Surrogate-model predictions

Crystal	Method	Remark	Work of separation [J/m^2]
TaN (10$\bar{1}$0) (P$\bar{6}$2m)/ferroelectric orthorhombic HfO$_2$ (100) interface	surrogate r2SCAN+rVV10	this method failed a lab check: work of separation	2.99
N-ended TaN (11$\bar{2}$1) (ε-TaN type)–AgMg (110) interface	surrogate r2SCAN+rVV10	this method has passed no lab check, and failed one on pairs that react	2.01
orthorhombic LaRh (001)/rhombohedral Bi$_2$Se$_3$ (0001) interface	surrogate r2SCAN+rVV10	this method failed a lab check: work of separation	1.69
F-43m AlSb(100) on Fm-3m MgO(100)	surrogate r2SCAN+rVV10	-	0.74